Estimates for ideal, clean interfaces

[ML-predicted r2SCAN+rVV10] Pm-3m LuMg(100) on R-3c InF3(10-14) (remark: this method failed a lab check: work of separation): work of separation = 5 J/m^2
[ML-predicted r2SCAN+rVV10] R-3c GaF3(01-12) on R-3c LaAlO3(0001): work of separation = 1.3 J/m^2
[ML-predicted r2SCAN+rVV10] trigonal Sb2Te (0001)/hexagonal Co (10-11) stack: work of separation = 1.7 J/m^2
[ML-predicted r2SCAN+rVV10] hexagonal SrAg5 (0001)/orthorhombic PtGe2 (010) stack: work of separation = 1.8 J/m^2
[ML-predicted r2SCAN+rVV10] orthorhombic TaB (010)/rhombohedral Mo3Te4 (10-11) stack: work of separation = 2.8 J/m^2
[ML-predicted r2SCAN+rVV10] Zn (0001) coating on anti-rutile-type Ti2N (111) (remark: this method has passed no lab check, and failed one on pairs that react): work of separation = 2 J/m^2
[ML-predicted r2SCAN+rVV10] hexagonal Tb (0001)/trigonal PtSe2 (0001) stack: work of separation = 2.4 J/m^2
[ML-predicted r2SCAN+rVV10] orthorhombic NiSi (001)/tetragonal Pd4Se (100) stack: work of separation = 4.2 J/m^2